Surrogate-model predictions

## cuprite Cu2O, complex of Re in place of one Cu atom and Ti on the Cu site
surrogate HSE06 results
binding energy (positive if they attract) (Re_Cu(+1) + Ti_Cu(+1) → Re_Cu–Ti_Cu(+2)): -0.33 eV